# Approximate values from a learned model for possibly hypothetical materials (not calculations)

Calculations on NiCo3Ge6Te6 (space group R-3) with ML-r2SCAN yield an estimated bandgap of 0.00 eV. Calculations on LiLaNb4O12 (space group Amm2) with ML-r2SCAN yield an estimated bandgap of 2.45 eV.